These calculated values have been blurred a little, so none is exact

compound  symmetry  system  theory  remark  result
zinc-blende GaSb  -  P hopping between interstitial positions, charge state +1  approximate hybrid DFT (HSE06)  -  energy barrier for three-dimensional migration 1.24 eV
TiO2  I41/amd  Mo migration by the interstitial mechanism, anatase, charge +6  approximate DFT (r2SCAN)  -  energy barrier for three-dimensional migration 2.34 eV
YOF  R-3m  C migration by the interstitial mechanism, rhombohedral, charge +4  approximate DFT (r2SCAN)  In r2SCAN a form with the displaced host atom further from the guest, or the host further rearranged, lies up to 0.2 eV below the lowest compact form; In r2SCAN the search met a form with two or more host atoms on other elements' sites, 1.8 eV under the path's top  energy barrier for migration within the (0 0 1) plane 1.31 eV
rhombohedral LaAlO3  -  Pd hopping between interstitial positions, charge state 0  approximate hybrid DFT (HSE06)  -  energy barrier for three-dimensional migration 0.07 eV
orthorhombic NiSi  -  V_Ni-mediated Mn_Ni diffusion  approximate DFT (r2SCAN)  -  energy barrier for three-dimensional migration 2.43 eV
α-quartz GeO2  -  S hopping between interstitial positions, charge state +2  approximate DFT (r2SCAN)  -  energy barrier for three-dimensional migration 1.38 eV
bulk 2H-WSe2  -  S hopping between interstitial positions, charge state 0  approximate DFT (r2SCAN)  -  energy barrier for migration within the (0 0 1) plane 0.33 eV
CdTe  F-43m  Hf migration by the interstitial mechanism, zinc-blende, charge +4  approximate hybrid DFT (HSE06)  -  energy barrier for three-dimensional migration 1.52 eV
rutile SnO2  -  V_Sn-mediated Nb_Sn diffusion, charge state -3  approximate hybrid DFT (HSE06)  -  migration barrier Em in the [0 0 1] direction 3.75 eV
SiC  P63mc  Al migration by the interstitial mechanism, 4H, charge +1  approximate DFT (r2SCAN)  -  energy barrier for migration within the (0 0 1) plane 1.4 eV
bixbyite Sc2O3  -  Ga hopping between interstitial positions, charge state +1  approximate DFT (r2SCAN)  -  energy barrier for three-dimensional migration 1.2 eV
bixbyite Y2O3  -  V_O-mediated C_O diffusion, charge state 0  approximate DFT (r2SCAN)  -  energy barrier for three-dimensional migration 2.83 eV
ordered zinc-blende In0.5Ga0.5As  -  K hopping between interstitial positions, charge state +1  approximate DFT (r2SCAN)  -  energy barrier for three-dimensional migration 1.51 eV
Nb  Im-3m  Pt migration by the vacancy mechanism, bcc, on Nb's site, paired with a vacancy of Nb  approximate DFT (r2SCAN)  -  energy barrier for three-dimensional migration 1.49 eV
fcc Ni  -  B hopping between interstitial positions  approximate DFT (r2SCAN)  -  energy barrier for three-dimensional migration 1.37 eV
zinc-blende GaAs  -  V_Ga-mediated Sn_Ga diffusion, charge state -2  approximate hybrid DFT (HSE06)  -  energy barrier for three-dimensional migration 2.34 eV